Properties predicted by machine learning for real and hypothetical materials.

According to ML-hybrid DFT (HSE06), orthorhombic Ag3SbTe4 (space group #31) has an estimated E_gap of 0.36 eV.
At the ML-r²SCAN+rVV10 level, triclinic C13H11BrF2N2O3 (space group #2) shows an enthalpy of formation of -0.33 eV/atom.
According to ML-r²SCAN+rVV10, C8H16O5Ge (space group C2/c) has a hole mass of 8.8 m_e.
At the ML-DFT (r2SCAN) level, the tetragonal Fe4MnTiSi2(1 1 2) surface (space group #123) shows a vacuum work function of 4.55 eV.
According to ML-DFT (r2SCAN), Ca2InFePd2 (space group Pnma) has a G-modulus of 25.1 GPa.
According to ML-DFT (r2SCAN), monoclinic AuNi2Co6Fe3V (space group #6) has a plasma frequency ωp of 3.97 eV.
At the ML-hybrid DFT (HSE06) level, monoclinic C22H26VN4O6 (space group #5) shows an estimated E_gap of 3.62 eV.
At the ML-r²SCAN+rVV10 with HSE06 band edges level, Ga(010) bonded to YTaO4(010) (M′-fergusonite structure) shows an Ec − EF at the interface of 1.04 eV.